Properties predicted by machine learning for materials that may not exist (not first-principles results):

Task: estimate the ML-r²SCAN with HSE06's shift result for amorphous Se₈₇Te₈Sb₅ (remark: a learned potential made the glass; this method failed a lab check).
Answer: predicted optical band gap (Tauc) 1.22 eV

Q: What does ML-r²SCAN with HSE06's shift give for amorphous Se₈₂Sn₁₈ (remark: a learned potential made the glass; this method failed a lab check)?
A: The predicted optical band gap (Tauc) is 1.29 eV.

Task: estimate the ML-r²SCAN with HSE06's shift result for amorphous Si₀.₆₂Hf₀.₃₂La₀.₀₆O₁.₄₈N₀.₃₃ (remark: a learned potential made the glass; this method failed a lab check).
Answer: predicted optical band gap (Tauc) 4.91 eV

Task: estimate the ML-r²SCAN with HSE06's shift result for amorphous GeO₂-Al₂O₃-In₂O₃ (molar ratio 62.1:28.3:9.7) (remark: a learned potential made the glass; this method failed a lab check).
Answer: predicted optical band gap (Tauc) 3.99 eV

Task: estimate the ML-r²SCAN with HSE06's shift result for amorphous SnO₂-Ga₂O₃-SiO₂ (molar ratio 50.3:19.8:29.9) (remark: a learned potential made the glass; this method failed a lab check).
Answer: predicted optical band gap (Tauc) 3.11 eV

Q: What does ML-r²SCAN with HSE06's shift give for amorphous Si₀.₆₁Mg₀.₃₉O₀.₉₆N₀.₄₃ (remark: a learned potential made the glass; this method failed a lab check)?
A: The predicted optical band gap (Tauc) is 5.22 eV.

Task: estimate the ML-r²SCAN with HSE06's shift result for amorphous TiO₂-BaO-SiO₂ (molar ratio 75:20:5) (remark: a learned potential made the glass; this method failed a lab check).
Answer: predicted optical band gap (Tauc) 4.24 eV

Task: estimate the ML-r²SCAN with HSE06's shift result for amorphous SiO₂-P₂O₅-MgO (molar ratio 86.6:7:6.4) (remark: a learned potential made the glass; this method failed a lab check).
Answer: predicted optical band gap (Tauc) 7.55 eV

Q: What does ML-r²SCAN with HSE06's shift give for amorphous Si48B39Zn13 oxide (remark: a learned potential made the glass; this method failed a lab check)?
A: The predicted optical band gap (Tauc) is 6.02 eV.

Task: estimate the ML-r²SCAN with HSE06's shift result for amorphous Ba₄₃Se₃₇Sb₁₃Sn₇ (remark: a learned potential made the glass; this method failed a lab check).
Answer: predicted optical band gap (Tauc) 1.70 eV

Task: estimate the ML-r²SCAN with HSE06's shift result for amorphous Si₀.₉₂Zn₀.₀₈O₀.₃₈N₁.₀₃ (remark: a learned potential made the glass; this method failed a lab check).
Answer: predicted optical band gap (Tauc) 4.54 eV

Task: estimate the ML-r²SCAN with HSE06's shift result for amorphous As57S7Te36 (remark: a learned potential made the glass; this method failed a lab check).
Answer: predicted optical band gap (Tauc) 0.74 eV

Q: What does ML-r²SCAN with HSE06's shift give for amorphous Hf₀.₆₄Lu₀.₃₆O₁.₀₃N₀.₅₃ (remark: a learned potential made the glass; this method failed a lab check)?
A: The predicted optical band gap (Tauc) is 3.57 eV.

Q: What does ML-r²SCAN with HSE06's shift give for amorphous La₀.₄Hf₀.₃₅Al₀.₂₅O₁.₂N₀.₃₂ (remark: a learned potential made the glass; this method failed a lab check)?
A: The predicted optical band gap (Tauc) is 3.94 eV.

Task: estimate the ML-r²SCAN with HSE06's shift result for amorphous Si87Ba13 oxide (remark: a learned potential made the glass; this method failed a lab check).
Answer: predicted optical band gap (Tauc) 6.64 eV

Q: What does ML-r²SCAN with HSE06's shift give for amorphous Se₆₀Te₂₃Ge₁₇ (remark: a learned potential made the glass; this method failed a lab check)?
A: The predicted optical band gap (Tauc) is 1.22 eV.

Task: estimate the ML-r²SCAN with HSE06's shift result for amorphous Si₀.₆₇B₀.₂₇Al₀.₀₆O₁.₀₄N₀.₅₃ (remark: a learned potential made the glass; this method failed a lab check).
Answer: predicted optical band gap (Tauc) 5.45 eV

Q: What does ML-r²SCAN with HSE06's shift give for amorphous Sb54Ge8Te26S12 (remark: a learned potential made the glass; this method failed a lab check)?
A: The predicted optical band gap (Tauc) is 0.39 eV.

Q: What does ML-r²SCAN with HSE06's shift give for amorphous Si53Ga38La9 oxide (remark: a learned potential made the glass; this method failed a lab check)?
A: The predicted optical band gap (Tauc) is 5.41 eV.

Q: What does ML-r²SCAN with HSE06's shift give for amorphous In₄₃Ge₃₀Se₂₇ (remark: a learned potential made the glass; this method failed a lab check)?
A: The predicted optical band gap (Tauc) is 0.31 eV.

Q: What does ML-r²SCAN with HSE06's shift give for amorphous SnO₂-In₂O₃-HfO₂ (molar ratio 78.2:14.9:6.9) (remark: a learned potential made the glass; this method failed a lab check)?
A: The predicted optical band gap (Tauc) is 2.33 eV.

Task: estimate the ML-r²SCAN with HSE06's shift result for amorphous TiO₂-K₂O-B₂O₃-Na₂O (molar ratio 66.7:20:10.7:2.7) (remark: a learned potential made the glass; this method failed a lab check).
Answer: predicted optical band gap (Tauc) 4.37 eV

Task: estimate the ML-r²SCAN with HSE06's shift result for amorphous Al36P33Zr31 oxide (remark: a learned potential made the glass; this method failed a lab check).
Answer: predicted optical band gap (Tauc) 5.68 eV

Q: What does ML-r²SCAN with HSE06's shift give for amorphous Si₀.₄₅Ti₀.₃₁Al₀.₂₄O₀.₃₄N₁.₀₃ (remark: a learned potential made the glass; this method failed a lab check)?
A: The predicted optical band gap (Tauc) is 3.29 eV.

Q: What does ML-r²SCAN with HSE06's shift give for amorphous Si54Zn22Ca13Ti11 oxide (remark: a learned potential made the glass; this method failed a lab check)?
A: The predicted optical band gap (Tauc) is 4.62 eV.

Q: What does ML-r²SCAN with HSE06's shift give for amorphous Al₂O₃-MgO (molar ratio 90.5:9.5) (remark: a learned potential made the glass; this method failed a lab check)?
A: The predicted optical band gap (Tauc) is 5.44 eV.

Task: estimate the ML-r²SCAN with HSE06's shift result for amorphous Si84Ca16 oxynitride with 17% N (remark: a learned potential made the glass; this method failed a lab check).
Answer: predicted optical band gap (Tauc) 5.90 eV

Q: What does ML-r²SCAN with HSE06's shift give for amorphous Hf33Al29Y20Si18 oxynitride with 15% N (remark: a learned potential made the glass; this method failed a lab check)?
A: The predicted optical band gap (Tauc) is 4.62 eV.

Q: What does ML-r²SCAN with HSE06's shift give for amorphous Sb₅₁Se₂₉Hf₂₀ (remark: a learned potential made the glass; this method failed a lab check)?
A: The predicted optical band gap (Tauc) is 0.90 eV.

Q: What does ML-r²SCAN with HSE06's shift give for amorphous ZrO₂-TeO₂ (molar ratio 74:26) (remark: a learned potential made the glass; this method failed a lab check)?
A: The predicted optical band gap (Tauc) is 4.15 eV.

Q: What does ML-r²SCAN with HSE06's shift give for amorphous Ge₃₆Ga₂₅Si₂₅Se₁₄ (remark: a learned potential made the glass; this method failed a lab check)?
A: The predicted optical band gap (Tauc) is 0.89 eV.

Task: estimate the ML-r²SCAN with HSE06's shift result for amorphous Al₀.₅₅Si₀.₂₄Li₀.₂₁O₀.₀₅N₀.₉₁ (remark: a learned potential made the glass; this method failed a lab check).
Answer: predicted optical band gap (Tauc) 4.23 eV